These calculated values have been blurred a little, so none is exact

1. HfZrO₄ (hafnium zirconate) (space group Pc), defect pair of an yttrium-for-hafnium substitution and a magnesium-for-hafnium substitution (Y_Hf–Mg_Hf), an ordered alloy: approximate HSE06 (remark: Mg_Hf–Y_Hf can rearrange into a lower defect) (0/1-) charge transition level above the VBM 1.59 eV
2. rock salt magnesium monoxide, oxygen-vacancy-assisted migration of oxygen-site carbon, neutral charge state, unpaired electrons: 2: approximate HSE06 (remark: If the spin changes on the way, to 0 unpaired electrons, the barrier in r2SCAN could be as low as 3.45 eV; If the spin changes on the way, to 0 unpaired electrons, the barrier in HSE06 could be as low as 3.22 eV) E_mig for 3D diffusion 3.89 eV
3. α-quartz silicon(IV) oxide, diffusion of interstitial potassium, 1+ charge state: approximate HSE06 migration barrier Em in the [0 0 1] direction 0.38 eV
4. monoclinic ZrO2 (space group P21/c), N on O's site next to Y on Zr's site: approximate HSE06 (4+/3+) charge transition level above the VBM 1.04 eV
5. monoclinic HfO2 (space group P21/c), C on O's site next to Mg on Hf's site: approximate HSE06 binding energy for EF at midgap (positive means attraction) 2.64 eV
6. zinc blende carborundum, defect pair of a boron-for-carbon substitution and a boron-for-carbon substitution (B_C–B_C): approximate HSE06 binding energy for EF at the CBM (positive means attraction) -0.54 eV
7. wurtzite gallium mononitride, defect pair of a lithium-for-gallium substitution and a cadmium-for-gallium substitution (Li_Ga–Cd_Ga): approximate HSE06 (remark: the host may rearrange around Cd_Ga–Li_Ga(0)) binding energy for neutral pair from neutral constituents (positive means attraction) 1.28 eV
8. α-Al2O3 (space group R-3c), Ca on Al's site next to N on O's site: approximate HSE06 (remark: Ca_Al–N_O(+4) can rearrange into a lower defect; Ca_Al–N_O(+4) may not be converged; the host may rearrange around Ca_Al–N_O(+2); the host may rearrange around Ca_Al–N_O(+4)) (4+/2+) charge transition level above the VBM 0.94 eV